{"formula": "Al0.3125Ga0.6875P0.75Sb0.25/GaP, strained to GaAs (001)", "xc": "ML-HSE06 + spin-orbit coupling", "remark": "this method failed a lab check", "electron barrier from the first layer into the second [eV]": -0.16}
{"formula": "SrHfPd", "sg": "Fmmm, #69", "xc": "ML-DFT (r2SCAN)", "resistivity at 300 K [μΩ cm]": 53}